ML-r2SCAN gives melt-quenched amorphous Sr-Ge-Sc-O (cation ratio Sr:Ge:Sc = 47:48:5) (remark: a learned potential made the glass) a zero-frequency dielectric constant of 11.0.

ML-r2SCAN predicts that melt-quenched amorphous Si<sub>30.7</sub>Al<sub>7.7</sub>O<sub>38.8</sub>N<sub>22.8</sub> (remark: a learned potential made the glass) has a zero-frequency dielectric constant of 6.33.

ML-r2SCAN gives melt-quenched amorphous Sc-Hf-O (cation ratio Sc:Hf = 56:44) (remark: a learned potential made the glass) a zero-frequency dielectric constant of 20.1.

ML-r2SCAN gives melt-quenched amorphous boron-nitrogen (47 at.% B and 53 at.% N, 2.558 g/cc) (remark: a learned potential made the glass) a zero-frequency dielectric constant of 7.01.

ML-r2SCAN predicts that melt-quenched amorphous Te-Pb-La-Al-O (cation ratio Te:Pb:La:Al = 49:23:16:12) (remark: a learned potential made the glass) has a zero-frequency dielectric constant of 17.7.

ML-r2SCAN predicts that melt-quenched amorphous Ta-Ba-La-Si-O (cation ratio Ta:Ba:La:Si = 63:20:10:7) (remark: a learned potential made the glass) has a zero-frequency dielectric constant of 16.3.

ML-r2SCAN predicts that melt-quenched amorphous B-Si-Pb-O (cation ratio B:Si:Pb = 36:34:30) (remark: a learned potential made the glass) has a zero-frequency dielectric constant of 8.7.

ML-r2SCAN gives amorphous S73Ta16Ti11 oxide (remark: a learned potential made the glass) a zero-frequency dielectric constant of 9.5.

ML-r2SCAN gives amorphous In44B43Cu13 oxide (remark: a learned potential made the glass) a zero-frequency dielectric constant of 10.8.

ML-r2SCAN predicts that melt-quenched amorphous aluminum-silicon-sulfur (7 at.% Al, 24 at.% Si and 69 at.% S) (remark: a learned potential made the glass) has a zero-frequency dielectric constant of 5.08.

ML-r2SCAN gives melt-quenched amorphous IGZO (Ga:In:Zn = 63:23:14) (remark: a learned potential made the glass) a zero-frequency dielectric constant of 12.7.

ML-r2SCAN predicts that melt-quenched amorphous aluminum-selenium-sulfur (24 at.% Al, 67 at.% Se and 9 at.% S) (remark: a learned potential made the glass) has a zero-frequency dielectric constant of 8.8.

ML-r2SCAN gives melt-quenched amorphous Al-Si-Hf-Ti-O (cation ratio Al:Si:Hf:Ti = 51:18:17:14) (remark: a learned potential made the glass) a zero-frequency dielectric constant of 10.7.

ML-r2SCAN gives melt-quenched amorphous arsenic-antimony-selenium (37 at.% As, 20 at.% Sb and 43 at.% Se) (remark: a learned potential made the glass) a zero-frequency dielectric constant of 18.5.

ML-r2SCAN predicts that amorphous Hf60Ta29B11 oxide (remark: a learned potential made the glass) has a zero-frequency dielectric constant of 17.2.

ML-r2SCAN gives amorphous As73Mg27 oxide (remark: a learned potential made the glass) a zero-frequency dielectric constant of 8.5.